Estimated by a model fitted to DFT

- cubic diamond (C), hafnium–phosphorus defect pair (HfC–PC): ML-estimated HSE (remark: shallow levels aren't counted) transition level ε(-/0) measured down from the CBM 0.76 eV
- HfZrO4 (Pc), B on Zr's site next to Y on Hf's site, an ordered alloy: ML-HSE (remark: shallow levels aren't counted) transition level ε(2-/0) measured down from the CBM 4.14 eV